| Crystal | Symmetry | Functional | Result |
|---|---|---|---|
| Ga7Au12Zr2 | P-421c, No. 114 | ML-DFT-r2SCAN | total DOS at the Fermi energy 0.327 per eV per atom |
| Zr2MgCo3Ga4 | P-4m2 | ML-DFT-r2SCAN | minimum plasma energy ħω_p 1.62 eV |